Estimated by a model fitted to DFT

Compound	Method	Remark	Result
Cu3Au(100) grown on InGaAs2(001) [zincblende (100)]	ML-predicted r2SCAN+rVV10	this method failed a lab check: work of separation	work of separation (WoS) 1.9 J m-2
Pt(001) coating on AlF3(10−10)	ML-predicted r2SCAN+rVV10	this method failed a lab check: a work of adhesion's change between two substrates	interfacial cleavage energy 0.2 J m-2
P63/mmc SrAgP(10-10) on P42/mnm GeO2(100)	ML-predicted r2SCAN+rVV10	-	work of separation (WoS) 0.7 J m-2
Ru(0001) grown on PtSi(100)	ML-predicted r2SCAN+rVV10	-	work of separation (WoS) 4.1 J m-2